Estimates from a network trained on simulations:

ML-r2SCAN+U run on H₄N₂O₃W (P3₂21) finished: conduction-band effective mass = 2.46 m_e
ML-r2SCAN+U+rVV10 run on CdF₉FeGaTl (P1̄) finished: conduction-band effective mass = 35 m_e
ML-r2SCAN+rVV10 run on CdCl₉Cs₃PuSc (P1̄) finished: conduction-band effective mass = 21.1 m_e
ML-r2SCAN+rVV10 run on C₃₀H₃₄N₈O₈ (P1̄) finished: conduction-band effective mass = 9.7 m_e
ML-r2SCAN+U run on Bi₂MgO₆V (R3̄) finished: conduction-band effective mass = 2.68 m_e
ML-DFT (r2SCAN) run on CdHg₂S₃ (Cmc2₁) finished: conduction-band effective mass = 0.074 m_e
ML-DFT (r2SCAN) run on dibarium silicate (Cmc2₁) finished: conduction-band effective mass = 0.54 m_e
ML-r2SCAN, without spin-orbit coupling, over all directions run on xenotime holmium(III) phosphate finished: conduction-band effective mass = 1.13 m_e